The numbers that follow are not calculations or measurements: all are machine-learned estimates of what the specified method would give. Some random noise has been added.

ML-HSE06 neutral-state binding energy for a vacancy on the O sublattice and a single Ag atom replacing Ti on neighbouring sites in rutile TiO2: about 4.31 eV.
The entry for the Cu interstitial and the Ce vacancy on neighbouring sites in fluorite CeO2 records the ML-HSE06 binding energy (drop in energy from two distant neutral defects to one neutral pair) as about 4.7 eV.
The table lists the ML-HSE06 pairwise binding energy for the Te-on-O substitution and interstitial Nb on neighbouring sites in SnO2 (remark: all defects neutral) as 0.0 eV.
ML-HSE06 predicts the pairwise binding energy for the Na_Si substitutional defect and one P atom in place of a host Si atom side by side in 3C-SiC (remark: all defects neutral) to be 2.34 eV.
For reference, the ML-HSE06 pair binding energy for the nearest-neighbour configuration of a single Cl atom replacing O and vanadium on the Ti sublattice in anatase TiO2 (remark: all defects neutral) is 1.08 eV.
ML-HSE06 | Te on the O sublattice and one S atom in place of a host O atom side by side in α-quartz SiO2 | binding energy (cost of moving the two defects far apart, all species neutral) | -0.4 eV
